{"compound": "amorphous Zn56Ge23W17Sb4 oxide", "method": "ML-r²SCAN", "remark": "a learned potential made the glass", "zero-frequency dielectric constant": 11.7}
{"compound": "largely disordered LaRu/Al₂O₃ stack", "method": "ML-r²SCAN", "remark": "a learned potential made the glass; this method failed a lab check", "effective metal work function [eV]": 3.19}
{"compound": "trigonal SrBAsO₅", "space_group": "P3₁21, No. 152", "system": "(101̄0) slab, from the bulk band edges", "method": "ML-r²SCAN", "VBM depth below vacuum [eV]": 7.73}
{"compound": "orthorhombic K₃AuTe", "space_group": "Pnma, No. 62", "system": "neutral K-site vacancy (VK), K-rich conditions", "method": "ML-r²SCAN", "ΔE_f [eV]": 2.37}
{"compound": "Ga₃₉Ge₂₀Si₁₅As₂₆ glass (at.%)", "method": "ML-HSE", "remark": "a learned potential made the glass", "predicted E_g (without band tails) [eV]": 1.87}
{"compound": "tetragonal La₄CuAl₃", "space_group": "P4/mmm, No. 123", "method": "ML-r²SCAN", "shear modulus [GPa]": 26.1}
{"compound": "CoAsS(010)/Zr₃N₄(100)", "method": "ML-r²SCAN+rVV10", "remark": "this method failed a lab check", "interfacial work of separation [J/m2]": 1.35}
{"compound": "triclinic C₁₇H₁₈N₂O₃", "space_group": "P1̄, No. 2", "method": "ML-r²SCAN+rVV10", "hole mass [mₑ]": 10.0}
{"compound": "LiBe4N3", "space_group": "Cmcm", "method": "ML-G0W0 with spin-orbit coupling", "predicted E_gap [eV]": 5.58}
{"compound": "SnO₂-In₂O₃-ZnO glass (molar ratio 63:21.2:15.8)", "method": "ML-r²SCAN+rVV10", "remark": "a learned potential made the glass", "Young's modulus (Y) [GPa]": 118}
{"compound": "In0.25Ga0.75As/InAs on InAs(001)", "method": "ML-HSE06 with spin–orbit coupling", "remark": "this method failed a lab check", "ΔE_v (In₀.₂₅Ga₀.₇₅As relative to InAs) [eV]": 0.25}
{"compound": "triclinic Hf₂GeO₆", "space_group": "P1̄, No. 2", "method": "ML-r²SCAN", "remark": "without LO-TO splitting", "highest Γ-point phonon frequency [1/cm]": 860}